Machine-learning estimates, not calculations

SiC [P63mc], Fe hopping via vacancies, 4H, on C's site, paired with a vacancy of C, charge 0 / ML-HSE06 / migration barrier: 4.51 eV
La2O3 [P-3m1], Cl_O-V_O pair [+1], hexagonal / ML-predicted r2SCAN / migration barrier: 2.63 eV